CrCo3Se4 [P-43m, #215] was studied in ML-HSEsol, where its ion-clamped dielectric constant equals 7.9.

V4TiNa3O12 [C2, #5] was studied in ML-HSE06, on the structure from r²SCAN+U, where its ion-clamped dielectric constant equals 4.1.